Al1 Sb3 Se6 (Cmc21)
functional: ML-r²SCAN+rVV10
distance to the next valence band: 0.01 eV